A fitted model's guesses for real and hypothetical materials (not simulated directly)

| Formula | Symmetry | Theory | Total (electronic + ionic) dielectric constant |
|---|---|---|---|
| NiF₂ | P2₁2₁2₁, No. 19 | ML-r²SCAN | 5.37 |
| Ga₃Sn₄Sb₃O₂₀ | Cmm2, No. 35 | ML-r²SCAN | 12.5 |
| GdMnSbO | P4/nmm, No. 129 | ML-r2SCAN+U and PBEsol+U | 22.7 |
| Y₃SbO₆ | R3, No. 146 | ML-r2SCAN+U, with HSE06's ε∞ | 17.4 |
| Hg4Te3S | Pmn21 | ML-r²SCAN | 23.5 |
| AcHo₃S₆ | P2₁/m, No. 11 | ML-r²SCAN | 15.2 |
| Ho₃HfU₂Co₃O₁₅ | P2₁, No. 4 | ML-r2SCAN+U, with HSE06's ε∞ | 18.3 |
| Ba₂HfOS₃ | Cmcm, No. 63 | ML-r²SCAN | 23.0 |
| La₃YSi₄O₁₄ | P1, No. 1 | ML-r2SCAN+U, with HSE06's ε∞ | 12.3 |
| CrOBr | Pmmn, No. 59 | ML-r2SCAN+U+rVV10 and HSE06 | 7.2 |
| BaIrTeO₆ | P3̄1c, No. 163 | ML-r2SCAN and HSE06 | 10.0 |
| Ra₃P₄O₁₃ | P1̄, No. 2 | ML-r²SCAN | 9.0 |
| Zn5Al6O14 | Cmc21 | ML-PBE0 | 7.2 |
| Zn₂Si₂As₃S | C2, No. 5 | ML-HSEsol | 10.8 |
| CsHgInF₆ | Imma, No. 74 | ML-r²SCAN | 8.6 |
| Ga₂AlAs₃ | Imm2, No. 44 | ML-r2SCANh | 11.5 |
| W2B2As4O13 | Pba2 | ML-HSE | 6.8 |
| Ba₂PdS₄ | Cmmm, No. 65 | ML-r²SCAN | 15.6 |
| Ag₂MnSnS₄ | I4̄2m, No. 121 | ML-r2SCAN and HSE06 | 8.6 |
| Ga9Al7O24 | R3 | ML-r2SCAN and HSE06 | 11.8 |
| Ca4(SiN2)N2 | Pnma | ML-r²SCAN | 15.3 |
| Tl₂MgSiS₄ | I4̄2m, No. 121 | ML-HSE | 22.8 |
| Tl₄Bi₂S₅ | Pnma, No. 62 | ML-r²SCAN | 59.9 |
| AuPSe | Pca21 | ML-r2SCAN and r2SCAN+rVV10 | 16.0 |
| BaNi2(AsO4)2 | R-3 | ML-r2SCAN+U, with HSE06's ε∞ | 10.1 |
| Li7TaNbGe2O12 | Pnma | ML-HSE | 13.5 |
| KYPtO₃ | I4̄, No. 82 | ML-HSE | 12.5 |
| K₂Hg(TeO₃)₂ | P1̄, No. 2 | ML-r2SCANh | 8.9 |
| CuSiO₃ | P31c, No. 159 | ML-r²SCAN | 5.20 |
| ordered Mg₀.₂₅Cd₀.₇₅Te | I4̄2m, No. 121 | ML-r2SCANh | 9.2 |
| HfPo₃O₈ | Ia3̄, No. 206 | ML-HSEsol | 41.1 |
| As2S3 | Fdd2 | ML-r2SCAN and r2SCAN+rVV10 | 7.5 |